Neural-network predictions for possibly hypothetical materials (not first-principles results).

ScIr on N-terminated diamond(111) by ML-r2SCAN with HSE06 band edges (remark: this method failed a lab check) → electron barrier 1.43 eV
non-crystalline Si0.85Sn0.15O1.56N0.3 by ML-r2SCAN+rVV10 (remark: a learned potential made the glass) → Young's modulus 88 GPa
cubic Np2Ru(100) surface in Fd-3m by ML-r²SCAN → work function 3.19 eV
SrThV2O8 in I-4m2 by ML-r2SCAN+rVV10 → estimated band gap 3.44 eV